A fitted model's guesses for materials that may not exist (not simulated directly).

ML-DFT-HSE06 gives Cu5InTe4 [Pm] a predicted band-gap energy of 0.0 eV.
ML-DFT-HSE06 gives CsNa3CdGaCl9 [P1] a predicted band-gap energy of 5.3 eV.
ML-DFT-HSE06 gives CuNi4Au3F28 [P21] a predicted band-gap energy of 1.7 eV.
ML-G0W0 with spin-orbit coupling gives La4Sc4AsSe10Br [P1] a predicted band-gap energy of 2.1 eV.